Surrogate-model predictions

Formula	Functional	Remark	Work of separation [J/m²]
La(111) on SrMoO4(001) (scheelite structure)	estimated r2SCAN+rVV10	this method failed a lab check: a work of adhesion's change between two substrates	1.52
SnSe2 (0001) covered by MgPSe3 (0001)	estimated r2SCAN+rVV10	-	0.24
Pm-3m ScPt3(110) on Pnnm FeAs2(010)	estimated r2SCAN+rVV10	this method failed a lab check: work of separation	2.73
TiGa3 (001) covered by Ti2O3 (0001)	estimated r2SCAN+rVV10	-	2.01
Ir3Ge7 (110) covered by Li (100)	estimated r2SCAN+rVV10	-	2.37
LiTl (100) covered by Nb3Se4 (10-10)	estimated r2SCAN+rVV10	-	1.31
I4/mcm Pt3Ge(211) on Pbcm PbO(100)	estimated r2SCAN+rVV10	this method failed a lab check: work of separation	0.76
Pm-3m Ni3Si(100) on I-42d SiO2(001)	estimated r2SCAN+rVV10	this method failed a lab check: work of separation	2.43
I4/mcm Mo5Ge3(101) on C2/m Pt3Si(110)	estimated r2SCAN+rVV10	-	3.52
ThRh3 (100) covered by LiPb (01-12)	estimated r2SCAN+rVV10	-	3.28
Cmcm ScSi(010) on P63mc MgTe(10-10)	estimated r2SCAN+rVV10	this method failed a lab check: work of separation	0.93
KInTe2 (211) covered by NbIr (100)	estimated r2SCAN+rVV10	this method failed a lab check: work of separation	2.12
Hf3Ge2 (110) covered by Ru (10-11)	estimated r2SCAN+rVV10	-	5.59
P63/mmc Ti3AlC2(0001) on Fd-3m LuRh2(100)	estimated r2SCAN+rVV10	-	4.27
IrAs3 (110) covered by TiPtGe (110)	estimated r2SCAN+rVV10	-	2.9
AgAlSe2 (101) covered by Ir (100)	estimated r2SCAN+rVV10	this method failed a lab check: work of separation	2.41